{"compound": "non-crystalline Mg0.43In0.33Ga0.24O1.285", "method": "ML-r²SCAN", "remark": "a learned potential made the glass", "static dielectric constant": 12.6}
{"compound": "amorphous Ge52Zr27La21 oxide", "method": "ML-r²SCAN", "remark": "a learned potential made the glass", "static dielectric constant": 14.5}
{"compound": "amorphous Hf70Al30 oxynitride with 18% N", "method": "ML-r²SCAN", "remark": "a learned potential made the glass", "static dielectric constant": 17.9}
{"compound": "non-crystalline Cu0.1Si0.53H0.37 (2.176 g/cm3)", "method": "ML-r²SCAN", "remark": "a learned potential made the glass", "static dielectric constant": 13.6}
{"compound": "non-crystalline Al0.63Si0.24Ca0.13O1.555", "method": "ML-r²SCAN", "remark": "a learned potential made the glass", "static dielectric constant": 7.7}
{"compound": "amorphous Ti63Al33Mg4 oxide", "method": "ML-r²SCAN", "remark": "a learned potential made the glass", "static dielectric constant": 20.8}
{"compound": "non-crystalline La0.93Al0.07O1.5", "method": "ML-r²SCAN", "remark": "a learned potential made the glass", "static dielectric constant": 25.9}
{"compound": "non-crystalline Si0.12As0.16Te0.4Se0.32", "method": "ML-r²SCAN", "remark": "a learned potential made the glass", "static dielectric constant": 14.5}
{"compound": "non-crystalline HfAlYOxNy (Hf:Al:Y = 69:17:14, O:N = 81:19)", "method": "ML-r²SCAN", "remark": "a learned potential made the glass", "static dielectric constant": 19.4}
{"compound": "amorphous Ge51Te16Se33", "method": "ML-r²SCAN", "remark": "a learned potential made the glass", "static dielectric constant": 24.5}
{"compound": "non-crystalline HfAlOxNy (Hf:Al = 67:33, O:N = 50:50)", "method": "ML-r²SCAN", "remark": "a learned potential made the glass", "static dielectric constant": 20.0}
{"compound": "amorphous Al70Bi18Si12 oxide", "method": "ML-r²SCAN", "remark": "a learned potential made the glass", "static dielectric constant": 10.6}
{"compound": "amorphous Fe21Ge12S67", "method": "ML-r²SCAN", "remark": "a learned potential made the glass", "static dielectric constant": 8.9}
{"compound": "non-crystalline Ni0.11Co0.08Si0.81 (2.235 g/cm3)", "method": "ML-r²SCAN", "remark": "a learned potential made the glass", "static dielectric constant": 17.9}
{"compound": "non-crystalline Hf0.57Zn0.43O1.57", "method": "ML-r²SCAN", "remark": "a learned potential made the glass", "static dielectric constant": 17.6}
{"compound": "non-crystalline As0.15Sb0.28Se0.57", "method": "ML-r²SCAN", "remark": "a learned potential made the glass", "static dielectric constant": 21.8}